formula; symmetry; theory; magnitude of the spin polarisation of the Fermi-level density of states [%]
Ce2Al4In8FeCo4; P4/mmm; ML-DFT-r2SCAN; 0.4
GaPd2CoSe5; Imm2; ML-r2SCAN+U; 0.9